Estimated by a model fitted to DFT

* CuZn(110) on top of YF3(010) (β-YF3 structure): estimated r2SCAN+rVV10 (remark: this method failed a lab check: a work of adhesion's change between two substrates) work of separation 0.32 J/m²